Machine-learning estimates, not calculations

m-HfO2, Mo–H complex (Mo_{Hf}–H_{i}) / ML-DFT-HSE06 / complex binding energy ((Mo_{Hf}–H_{i}) (q = +2) formed from Mo_{Hf} (q = +1) + H_{i} (q = +1), positive means attraction) -0.19 eV